Learned estimates of DFT results for real and hypothetical materials (not calculations)

crystal & symmetry & case & functional & result \\
\hline
triclinic C16H14ZnN8 & P-1 & - & ML-r2SCAN+rVV10 shifted to the HSE06 gap & 589 nm refractive index 1.8 \\
C2/c Nb2O5(100) on a Fm-3m LaN(100) substrate & - & - & ML-r2SCAN+rVV10 with HSE06 band edges & conduction band offset ΔEc (positive if lower in LaN) 0.8 eV \\
tetragonal As2Fe2Ga2TiW & I-42d & - & ML-DFT (r2SCAN) & magnetization M 0.00 μ_B/atom \\
AgGaTe2 & P-4m2 & at 300 K & ML-r2SCAN+rVV10 & median phonon mean free path for heat conduction 18 nm \\